SeS2 (P1, triclinic) / ML-r2SCAN+D4 / estimated bandgap energy 1.85 eV
CdGa2TeSe3 (Fmm2, orthorhombic) / ML-HSE06 / ion-clamped dielectric constant 6.92